A fitted model's guesses:

ML-r²SCAN run on Pt4Au4Ga3 (space group Immm) finished: interband ε2 at 5 eV = 6.9
ML-r2SCAN+rVV10 shifted to the HSE06 gap run on LaAcO2(O2) (space group C2/m) finished: direct optical absorption onset E_onset at 10 μm⁻¹ = 6.0 eV
ML-r²SCAN run on Sr2Zn2Sn (space group C2/c), (31-1) surface finished: azimuthally averaged tensile surface stress = 0.6 N/m
ML-r²SCAN run on RuMnY2N (space group No. 123) finished: σ_abs/V for a small spherical nanoparticle in water at λ = 700–1350 nm = 5.7 μm²/μm³
ML-r²SCAN run on ScAs2Si (space group No. 194) finished: product of resistivity and electron mean free path along the least favourable axis = 50 ×10⁻¹⁶ Ω m²
ML-r²SCAN run on BeAgPS4 (space group No. 33) finished: bulk modulus B = 49 GPa
ML-r2SCAN with HSE06 band edges run on AgCaP (space group No. 194), P monovacancy, under the most favorable growth conditions for the defect (remark: further charges may be stable) finished: E_form at the VBM (q = 0) = 2.1 eV
ML-r2SCAN+U run on CuNa3F6 (space group No. 14) finished: estimated lowest direct bandgap = 2.7 eV